Estimated by a model fitted to DFT

I4/mmm NbGa3(001) on Fm-3m YN(100)
functional: ML-estimated r2SCAN+rVV10
remark: this method failed a lab check: work of separation
work of separation: 1.3 J/m2

cubic HfW2(100) with a cubic YMg(100) overlayer
functional: ML-estimated r2SCAN+rVV10
work of separation: 3.4 J/m2